Approximate values from a learned model for materials that may not exist (not first-principles results).

When substitutional Zr on the Sc site (Zr_Sc) in ordered Sc₀.₂₅Ga₀.₇₅N (Cm) (in the growth environment that most promotes this defect) is calculated with ML-r2SCAN with HSE06 band edges (remark: further charges may be stable), the formation energy with Fermi level in mid gap is -0.27 eV.
When a dilute Sc dopant in Bi (R-3m) is calculated with ML-r2SCAN+rVV10, the heat of solution from its element is -0.10 eV.